amorphous Si$_{0.56}$Ta$_{0.44}$O$_{2.22}$; ML-r2SCAN (remark: a learned potential made the glass); formation energy: -2.92 eV/atom